{"compound": "In0.0625Al0.875Ga0.0625Sb/In0.75Ga0.25As0.375Sb0.625 on Al0.5Ga0.5Sb(001)", "method": "ML-HSE06 + SOC", "remark": "this method failed a lab check", "hole barrier from the first layer into the second [eV]": -0.28}
{"compound": "interface of In₀.₅₆₂₅Ga₀.₄₃₇₅As₀.₅P₀.₅ with In₀.₅Al₀.₅As₀.₃₇₅P₀.₆₂₅ (substrate: AlP(001))", "method": "ML-HSE06 + SOC", "remark": "this method failed a lab check", "hole barrier from the first layer into the second [eV]": 0.40}
{"compound": "interface of Ga₀.₆₂₅Al₀.₃₇₅Sb with In₀.₃₇₅Al₀.₆₂₅As₀.₈₁₂₅Sb₀.₁₈₇₅ (substrate: InAs(001))", "method": "ML-HSE06 + SOC", "remark": "this method failed a lab check", "hole barrier from the first layer into the second [eV]": 0.47}
{"compound": "interface of Cd₀.₁₂₅Zn₀.₈₇₅Te with In₀.₈₇₅Ga₀.₁₂₅As₀.₆₈₇₅P₀.₃₁₂₅ (substrate: ZnSe₀.₂₅Te₀.₇₅(001))", "method": "ML-HSE06 + SOC", "remark": "this method failed a lab check", "hole barrier from the first layer into the second [eV]": 0.16}
{"compound": "interface of Ga₀.₉₃₇₅In₀.₀₆₂₅As with In₀.₂₅Al₀.₇₅As₀.₃₁₂₅Sb₀.₆₈₇₅ (substrate: AlAs(001))", "method": "ML-HSE06 + SOC", "remark": "this method failed a lab check", "hole barrier from the first layer into the second [eV]": -0.61}
{"compound": "Zn0.125Cd0.875S0.1875Se0.8125/Hg0.25Cd0.75Se on GaSb(110)", "method": "ML-HSE06 + SOC", "remark": "this method failed a lab check", "hole barrier from the first layer into the second [eV]": -0.22}
{"compound": "Si0.21875Ge0.78125/In0.5Al0.5P on Si0.875Sn0.125(110)", "method": "ML-HSE06 + SOC", "remark": "this method failed a lab check", "hole barrier from the first layer into the second [eV]": 1.11}
{"compound": "interface of Ga₀.₅In₀.₅P with GaP₀.₆₈₇₅As₀.₃₁₂₅ (substrate: GaP(001))", "method": "ML-HSE06 + SOC", "remark": "this method failed a lab check", "hole barrier from the first layer into the second [eV]": -0.05}